Estimates for ideal, clean interfaces

{"formula": "Ta2Te3(20-1)/Pd7Se4(100) junction", "xc": "ML-estimated r2SCAN+rVV10", "work of separation W_sep [J/m^2]": 1.04}
{"formula": "FeRh(110)/ScNi2(110) junction", "xc": "ML-estimated r2SCAN+rVV10", "work of separation W_sep [J/m^2]": 4.05}
{"formula": "PtGe2(110)/Rb2Te(110) junction", "xc": "ML-estimated r2SCAN+rVV10", "remark": "this method failed a lab check: work of separation", "work of separation W_sep [J/m^2]": 0.68}
{"formula": "Mo(110)/GaP(111)A junction", "xc": "ML-estimated r2SCAN+rVV10", "remark": "this method failed a lab check: work of separation", "work of separation W_sep [J/m^2]": 2.7}
{"formula": "Cu2ZnSnSe4(100)/ZnCr2O4(100) junction", "xc": "ML-estimated r2SCAN+rVV10", "work of separation W_sep [J/m^2]": 1.74}
{"formula": "Fm-3m Ni(111) on P-3m1 Sc2C(01-11)", "xc": "ML-estimated r2SCAN+rVV10", "work of separation W_sep [J/m^2]": 3.36}
{"formula": "Cd(0001)/CoSi2(111) junction", "xc": "ML-estimated r2SCAN+rVV10", "work of separation W_sep [J/m^2]": 1.51}
{"formula": "hexagonal GaN(10-10)/InAs(100) junction", "xc": "ML-estimated r2SCAN+rVV10", "work of separation W_sep [J/m^2]": 1.04}